formula  symmetry  system  functional  remark  transition level above valence band (+1/0) [eV]
orthorhombic MgBi$_{2}$Nb$_{2}$O$_{9}$  Cmc2$_{1}$  V$_{\mathrm{O}}$  ML-r2SCAN with HSE06 band edges  further charges may be stable  3.72
langasite-type Ca$_{3}$Al$_{3}$NbSi$_{2}$O$_{14}$  -  Yb$_{\mathrm{Ca}}$  ML-r2SCAN with HSE06 band edges  further charges may be stable  3.71
MgBeSe2  I-42d  Al on Mg's site  ML-DD-RSH-CAM  further charges may be stable  3.90
tetragonal Ta$_{9}$VO$_{25}$  I-4  Co$_{\mathrm{Ta}}$  ML-r2SCAN with HSE06 band edges  further charges may be stable  0.79